# Neural-network predictions for real and hypothetical materials (not first-principles results)

Ba₁₁Al₂Sb₉Pd₈ (P4̄2₁m); ML-HSE; estimated energy band gap: 0.00 eV